The numbers that follow are not calculations or measurements: all are machine-learned estimates of what the specified method would give. Some random noise has been added.

The entry for a defect pair in SiGe (F-43m) with As substituting for Ge next to a vacant Ge site records the ML-predicted HSE06 pair dissociation energy (energy needed to split the neutral pair into isolated neutral defects) as 1.67 eV.
Density functional theory with ML-predicted r2SCAN+rVV10 puts the relaxed work of separation (cost per unit area of detaching the film, with the impurity on the more favourable face) for an overlayer of Tl(0001) on anti-rutile-type Ti2N(110) with Ti at a dose of 1.1e15 cm^-2 at the buried interface (remark: this method has passed no lab check, and failed one on pairs that react) at about 2.83 J/m².
ML-predicted HSE06 puts the defect-defect binding energy for the Zr-on-Ga substitution immediately neighbouring Au at a site normally held by Ga in β-Ga2O3 (remark: all defects neutral) at 2.54 eV.
The ML-predicted r2SCAN prediction for the best-site segregation energy (interface minus semiconductor interior) of Si substituting for Ge at the interface of amorphous La0.6Al0.4O1.5 on Ge(001) (remark: an idealized interface; a learned potential made the glass) is about -2.0 eV.
For the best-site segregation energy for an interface between CaSi (CrB type) and Si(110) containing substitutional Sb (remark: an idealized interface), the ML-predicted r2SCAN value is about -1.0 eV.
System: a vacancy decorated with one Ga on adjacent substitutional sites in silicon after capturing one Ta atom in an interstitial position (remark: all defects neutral); functional: ML-predicted HSE06; incremental interstitial binding energy: 3.2 eV.
The ML-predicted HSE06 data give the neutral-state binding energy for the Cd_Ti substitutional defect with the Mn_i defect as its nearest neighbour in tetragonal SrTiO3 as 3.6 eV.
[ML-predicted HSE06] The neutral-pair binding energy for the Na_W substitutional defect and an adsorbed Al atom in adjacent positions in the monolayer WS2 lattice is 2.3 eV.
For a system consisting of the Co(0001)/TaN(110) (rock salt structure) junction incorporating 0.20 ML of O (remark: this method has passed no lab check, and failed one on pairs that react), the ML-predicted r2SCAN+rVV10 work of adhesion (energy per area to part the interface into relaxed surfaces, leaving the impurity where the energy is lower) is about 2.3 J/m2.
